Estimated by a model fitted to DFT

orthorhombic RuSb2 (010) on hexagonal Al5C3N (0001); ML-r²SCAN+rVV10; W_sep 0.7 J/m2
Pmn21 AgCu2PS4(010) on P63/mmc SrCuAs(0001); ML-r²SCAN+rVV10; W_sep 0.9 J/m2